Predictions of a model fitted to DFT for real and hypothetical materials

V2Cr2Al (R-3m) | ML-r²SCAN | maximum spin moment within an atomic sphere: 2.1 Bohr magnetons
Sc3SiAs (#11) | ML-r²SCAN | Poisson's ratio ν: 0.25